Surrogate-model predictions

compound	symmetry	system	functional	result
C-type yttrium sesquioxide	-	Si-for-Y substitution paired with a Ti-for-Y substitution (Si_Y–Ti_Y)	ML-estimated HSE06 hybrid DFT	association energy (Si_Y^× + Ti_Y^× → (Si_Y–Ti_Y)^×, positive = bound) 0.91 eV
monoclinic hafnium(IV) oxide	P21/c	I-for-O substitution paired with a N-for-O substitution (I_O–N_O)	surrogate HSE06 hybrid DFT	association energy (neutral pair from neutral constituents, positive = bound) 4.17 eV
monoclinic zirconium(IV) oxide	P21/c	Ta-for-Zr substitution paired with Na in an interstitial position (Ta_Zr–Na_i)	estimated HSE06 hybrid DFT	association energy (Ta_Zr^× + Na_i′ → (Ta_Zr–Na_i)′, positive = bound) 0.32 eV
α-aluminum(III) oxide	-	Ge-for-Al substitution paired with Cl in an interstitial position (Ge_Al–Cl_i)	ML-predicted HSE06 hybrid DFT	association energy (Fermi level at the conduction band minimum, positive = bound) -0.08 eV
monoclinic gallium sesquioxide	-	Mo-for-Ga substitution paired with a Ga monovacancy (Mo_Ga–V_Ga)	ML-predicted HSE06 hybrid DFT	association energy (Mo_Ga^• + V_Ga′′′ → (Mo_Ga–V_Ga)′′, positive = bound) 1.54 eV
diamond-cubic germanium	Fd-3m	substitutional C paired with substitutional Te (C_Ge–Te_Ge)	estimated HSE06 hybrid DFT	association energy (C_Ge^× + Te_Ge^•• + 2 e⁻ → (C_Ge–Te_Ge)^×, positive = bound) 0.42 eV
carbon	Fd-3m	substitutional Te paired with F in an interstitial position (Te_C–F_i)	ML-predicted HSE06 hybrid DFT	association energy (neutral pair from neutral constituents, positive = bound) 5.06 eV
zinc-blende gallium monoarsenide	F-43m	O-for-As substitution paired with a Sc-for-Ga substitution (O_As–Sc_Ga)	surrogate HSE06 hybrid DFT	association energy (O_As^• + Sc_Ga^× → (O_As–Sc_Ga)^•, positive = bound) 0.75 eV
indium gallium zinc oxide	P2/m	Ga on the Zn site paired with a Ta-for-Ga substitution (Ga_Zn–Ta_Ga), ordered alloy phase	ML-estimated HSE06 hybrid DFT	association energy (Ga_Zn^• + Ta_Ga^•• → (Ga_Zn–Ta_Ga)^•••, positive = bound) -0.62 eV
wurtzite GaN	P63mc	As on Ga's site next to interstitial H	ML-HSE06 hybrid DFT	association energy (As_Ga^× + H_i′ → (As_Ga–H_i)′, positive = bound) 0.77 eV
HfSiO4	I41/amd	Mg on Hf's site next to Se on O's site	ML-predicted HSE06 hybrid DFT	association energy (Mg_Hf′′ + Se_O^• → (Mg_Hf–Se_O)′, positive = bound) 1.71 eV
quartz (silicon(IV) oxide)	P3221	P-for-Si substitution paired with N in an interstitial position (P_Si–N_i)	ML-HSE06 hybrid DFT	association energy (Fermi level at the valence band maximum, positive = bound) -1.98 eV
wurtzite aluminium nitride	P63mc	Be-for-Al substitution paired with a P-for-Al substitution (Be_Al–P_Al)	ML-HSE06 hybrid DFT	association energy (Be_Al′ + P_Al^× → (Be_Al–P_Al)′, positive = bound) 0.28 eV
HfZrO4	Pc	W on Zr's site next to a vacancy of O, an ordered alloy	estimated HSE06 hybrid DFT	association energy (W_Zr^× + V_O^• → (W_Zr–V_O)^•, positive = bound) 0.72 eV
sinoite (disilicon dinitride oxide)	-	P-for-Si substitution paired with a Zn-for-Si substitution (P_Si–Zn_Si)	surrogate HSE06 hybrid DFT	association energy (P_Si^• + Zn_Si′ → (P_Si–Zn_Si)^×, positive = bound) 1.22 eV
cubic indium monophosphide	F-43m	Cd-for-In substitution paired with a Si-for-P substitution (Cd_In–Si_P)	ML-HSE06 hybrid DFT	association energy (neutral pair from neutral constituents, positive = bound) 0.24 eV